ErAs on GaN(000-1) / ML-r²SCAN / interface energy E_int 1.49 J/m2
ScIn3 on Si(001) / ML-r²SCAN / interface energy E_int 0.73 J/m2
Ti₂Pd₃/aluminum phosphide (001) stack / ML-r²SCAN / interface energy E_int 0.50 J/m2
Pt₂Ga₃/c-BN(001) stack / ML-r²SCAN / interface energy E_int 4.42 J/m2
NbPt₂/InGaAs₂(001) stack / ML-r²SCAN / interface energy E_int 1.07 J/m2
YIr₂/silicon(100) stack, with segregated Se / ML-r²SCAN / interface energy E_int -0.12 J/m2
YNi/InAlP₂(001) stack / ML-r²SCAN / interface energy E_int -1.54 J/m2
HfOs/silicon(110) stack, with segregated Ti / ML-r²SCAN / interface energy E_int 0.59 J/m2
PtGe on 4H-SiC(0001) / ML-r²SCAN / interface energy E_int 1.17 J/m2
hafnium nitride/germanium(111) stack / ML-r²SCAN / interface energy E_int 1.28 J/m2
ZrZn₂/4H-SiC(0001̄) stack / ML-r²SCAN / interface energy E_int 1.02 J/m2
V3Ge on Si(001) / ML-r²SCAN / interface energy E_int 0.93 J/m2
Pd₂Ga/c-BN(001) stack / ML-r²SCAN / interface energy E_int 4.94 J/m2
YRh2 on AlGaN2(10-10) / ML-r²SCAN / interface energy E_int 1.00 J/m2
yttrium/c-BN(001) stack / ML-r²SCAN / interface energy E_int 0.93 J/m2
molybdenum monoboride/zinc oxide (0001̄) stack / ML-r²SCAN / interface energy E_int 1.21 J/m2